formula; space group; functional; result
Ba2CdNbO6; Fm-3m; ML-r2SCAN; visible light transmittance of a 10 nm film 96 %
Y3As5O12; I-43m; ML-r2SCAN; longitudinal d_max 3.4 pC/N